Estimated by a model fitted to DFT

MnIr(101) (P4/mmm) grown on B₆O(0001) (R3̄m) / ML-estimated r2SCAN+rVV10 (remark: this method failed a lab check: work of separation) / work of separation (WoS) 3.78 J m⁻²
I4/mmm Pt2Si(100) on Pa-3 PdAs2(100) / ML-estimated r2SCAN+rVV10 / work of separation (WoS) 2.08 J m⁻²
Nb₃Sn(111) (Pm3̄n) grown on BiCuS₂(001) (Pnma) / ML-estimated r2SCAN+rVV10 (remark: this method failed a lab check: work of separation) / work of separation (WoS) 3.1 J m⁻²
HfPdSn(110) (F4̄3m) grown on CuInO₂(011̄2) (R3̄m) / ML-estimated r2SCAN+rVV10 / work of separation (WoS) 2.31 J m⁻²
ZrRu(100) (Pm3̄m) grown on Pd(100) (Fm3̄m) / ML-estimated r2SCAN+rVV10 / work of separation (WoS) 5.16 J m⁻²
CrB₄(001) (Pnnm) grown on InGaN₂(110) (Pmc2₁) [wurtzite (10-10)] / ML-estimated r2SCAN+rVV10 (remark: this method failed a lab check: work of separation) / work of separation (WoS) 2.78 J m⁻²
BaPd(010) (Cmcm) grown on VB(010) (Cmcm) / ML-estimated r2SCAN+rVV10 / work of separation (WoS) 1.67 J m⁻²
LaB₆(111)/Au(001) interface / ML-estimated r2SCAN+rVV10 (remark: this method has passed no lab check, and failed one on pairs that react) / interfacial cleavage energy 1.78 J m⁻²
baddeleyite-structured HfO₂(001)/Pd(001) interface / ML-estimated r2SCAN+rVV10 (remark: this method failed a lab check: a work of adhesion's change between two substrates) / interfacial cleavage energy 1.45 J m⁻²
V₃Ge(110) (Pm3̄n) grown on Cu₃Au(111) (Pm3̄m) / ML-estimated r2SCAN+rVV10 / work of separation (WoS) 3.63 J m⁻²
P63/mmc Nb2AlC(0001) on I4/mmm K2HgO2(001) / ML-estimated r2SCAN+rVV10 (remark: this method failed a lab check: work of separation) / work of separation (WoS) 0.63 J m⁻²
Nb₃Au(111) (Pm3̄n) grown on CuPN₂(110) (I4̄2d) / ML-estimated r2SCAN+rVV10 (remark: this method failed a lab check: work of separation) / work of separation (WoS) 3.61 J m⁻²